Surrogate-model predictions

{"compound": "4H-SiC", "space_group": "#186", "system": "S-Sn pair (S(C)–Sn(C))", "method": "ML-estimated HSE06", "remark": "shallow levels aren't counted", "E(+/2+) - E_VBM [eV]": 2.57}